Machine-learning estimates, not calculations

With ML-r²SCAN+rVV10, we obtain for Zr5Si3(10-10) (P6_3/mcm) on top of Ga2AsP(100) (P-4m2) [zincblende (110)] (remark: this method failed a lab check: work of separation) an ideal work of separation (W_sep) of 2.6 J/m².

With ML-r²SCAN+rVV10, we obtain for NbPd3(001) (I4/mmm) on top of TbTe(100) (Fm-3m) an ideal work of separation (W_sep) of 2.29 J/m².

With ML-r²SCAN+rVV10, we obtain for I-42m V3S(110) on Pnma SrCaGe(100) (remark: this method failed a lab check: work of separation) an ideal work of separation (W_sep) of 1.18 J/m².

With ML-r²SCAN+rVV10, we obtain for I4/mcm Fe2B(001) on Fm-3m TbTe(100) an ideal work of separation (W_sep) of 2.3 J/m².

With ML-r²SCAN+rVV10, we obtain for Fm-3m ScB12(100) on P4/nmm HfSiS(001) an ideal work of separation (W_sep) of 1.23 J/m².

With ML-r²SCAN+rVV10, we obtain for NbRh3(100) (Pm-3m) on top of ZrB2(11-20) (P6/mmm) an ideal work of separation (W_sep) of 4.81 J/m².

Calculations on SrZrO3(110) (Pm-3m) on top of BaMg2Sb2(0001) (P-3m1) with ML-r²SCAN+rVV10 yield an ideal work of separation (W_sep) of 1.05 J/m².

Calculations on I-42d SiO2(110) on Cmc21 HfGeTe4(010) with ML-r²SCAN+rVV10 yield an ideal work of separation (W_sep) of 0.31 J/m².

Calculations on Cu3Ge(100) (Pmmn) on top of Os(10-11) (P6_3/mmc) with ML-r²SCAN+rVV10 yield an ideal work of separation (W_sep) of 4.21 J/m².

With ML-r²SCAN+rVV10, we obtain for YCu5(11-21) (P6/mmm) on top of In2Ge2O7(110) (C2/m) (remark: this method failed a lab check: work of separation) an ideal work of separation (W_sep) of 2.11 J/m².

With ML-r²SCAN+rVV10, we obtain for TaMoN(001) (P4/nmm) on top of BaZnOS(010) (Cmcm) (remark: this method failed a lab check: work of separation) an ideal work of separation (W_sep) of 0.77 J/m².

Calculations on CuSbS2(001) (Pnma) on top of RbN3(100) (I4/mcm) with ML-r²SCAN+rVV10 yield an ideal work of separation (W_sep) of 0.4 J/m².

With ML-r²SCAN+rVV10, we obtain for HfTe2(0001) (P-3m1) on top of LuPO4(100) (I4_1/amd) (remark: this method failed a lab check: work of separation) an ideal work of separation (W_sep) of 0.3 J/m².

With ML-r²SCAN+rVV10, we obtain for HfMo2(110) (Fd-3m) on top of GeS(001) (Pnma) (remark: this method failed a lab check: work of separation) an ideal work of separation (W_sep) of 3.47 J/m².

With ML-r²SCAN+rVV10, we obtain for MnIr(110) (P4/mmm) on top of CaZn2P2(0001) (P-3m1) (remark: this method failed a lab check: work of separation) an ideal work of separation (W_sep) of 2.53 J/m².

With ML-r²SCAN+rVV10, we obtain for Sb2S3(100) (Pnma) on top of SrTa2O6(001) (Pnma) an ideal work of separation (W_sep) of 0.63 J/m².

With ML-r²SCAN+rVV10, we obtain for NbP(001) (I4_1md) on top of Al(100) (Fm-3m) an ideal work of separation (W_sep) of 3.52 J/m².

Calculations on Ag(111) (Fm-3m) on top of K2SO4(100) (Pnma) with ML-r²SCAN+rVV10 (remark: this method failed a lab check: work of separation) yield an ideal work of separation (W_sep) of 0.25 J/m².

Calculations on LiI(110) (Fm-3m) on top of LiAlGe(110) (F-43m) with ML-r²SCAN+rVV10 yield an ideal work of separation (W_sep) of 0.68 J/m².

With ML-r²SCAN+rVV10, we obtain for SrRuO3(010) (Pnma) on top of IrP3(100) (Im-3) (remark: this method failed a lab check: work of separation) an ideal work of separation (W_sep) of 2.44 J/m².

Calculations on Pnma Ir2Si(001) on Pm-3n Cr3Si(110) with ML-r²SCAN+rVV10 yield an ideal work of separation (W_sep) of 5.67 J/m².

With ML-r²SCAN+rVV10, we obtain for Na(100) (Im-3m) on top of SiSe2(010) (Ibam) (remark: this method failed a lab check: work of separation) an ideal work of separation (W_sep) of 1.3 J/m².

With ML-r²SCAN+rVV10, we obtain for ScSb(100) (Fm-3m) on top of Ta(111) (Im-3m) an ideal work of separation (W_sep) of 2.33 J/m².

Calculations on VRh3(110) (Pm-3m) on top of BiO2(100) (C2/c) with ML-r²SCAN+rVV10 (remark: this method failed a lab check: work of separation) yield an ideal work of separation (W_sep) of 3.99 J/m².

Calculations on Hf3Si2(110) (P4/mbm) on top of In(110) (I4/mmm) with ML-r²SCAN+rVV10 yield an ideal work of separation (W_sep) of 2.63 J/m².

Calculations on HoAs(100) (Fm-3m) on top of Ir2P(111) (Fm-3m) with ML-r²SCAN+rVV10 yield an ideal work of separation (W_sep) of 2.34 J/m².

Calculations on a W(110) coating on VN(001) with ML-r²SCAN+rVV10 (remark: this method has passed no lab check, and failed one on pairs that react) yield a separation work of 2.9 J/m².

Calculations on P4/nmm BaHI(001) on P42/mnm MgTa2O6(100) with ML-r²SCAN+rVV10 yield an ideal work of separation (W_sep) of 0.49 J/m².

Calculations on Fd-3m CoAl2O4(100) on I-42d AgGaS2(101) with ML-r²SCAN+rVV10 yield an ideal work of separation (W_sep) of 1.51 J/m².

Calculations on P63/mmc WS2(0001) on F-43m YNiSb(110) with ML-r²SCAN+rVV10 yield an ideal work of separation (W_sep) of 0.68 J/m².

With ML-r²SCAN+rVV10, we obtain for YSi(010) (Cmcm) on top of Dy2O2Te(101) (I4/mmm) (remark: this method failed a lab check: work of separation) an ideal work of separation (W_sep) of 1.38 J/m².

With ML-r²SCAN+rVV10, we obtain for 4H SiC(11-20) on top of InNbO4(010) (P2/c) an ideal work of separation (W_sep) of 3.25 J/m².